Calculated results with some random noise added

[approximate r2SCAN] GeO2, vacancy-assisted F on O sites (with V_O) in charge state +1, α-quartz: migration barrier (in all three dimensions) = 3.25 eV
[approximate HSE06] anatase (TiO2), interstitial H atom as a nearest neighbour of a vacant O site: association energy for v_O(+2) + H_i(+1) → v_O–H_i(+3) = -0.45 eV
[approximate r2SCAN] CoSi2, Pd on Co moving with a neighbouring V_Co, fluorite-type: long-range migration barrier (in all three dimensions) = 2.77 eV
[approximate HSE06] BN (F-43m), He interstitial, q = 0, zinc-blende: migration barrier (in all three dimensions) = 2.69 eV
[approximate r2SCAN] 4H-SiC, O_Si-V_Si pair with charge 0, unpaired electrons: 2 (remark: In r2SCAN the search met a form with two or more host atoms on other elements' sites, 5.6 eV under the path's top; The r2SCAN search in 96 sites also met a path whose top is at only about 6.6 eV; If the spin changes on the way, to 0 unpaired electrons, the barrier in r2SCAN could be as low as 5.44 eV; If the spin changes on the way, to 0 unpaired electrons, the barrier in HSE06 could be as low as 5.82 eV, or lower if opposite spins part; In r2SCAN, in the smaller cell, this record's own spin lies at only 6.23 eV at the highest saddle of the path with 0 unpaired electrons): migration barrier (within the (0 0 1) plane) = 7.56 eV
[approximate HSE06] corundum (Al2O3), Zn on the Al sublattice in the first coordination shell of Zn substituting for Al: binding energy (positive if they attract) (between neutral defects) = 0.54 eV
[approximate HSE06] wurtzite ZnO, In on Zn's site next to In on Zn's site: binding energy for all-neutral constituents = -0.09 eV
[approximate HSE06] beta-Ga2O3, Cl on O's site next to Hf on Ga's site: binding energy for E_F pinned at the conduction band's bottom = -0.61 eV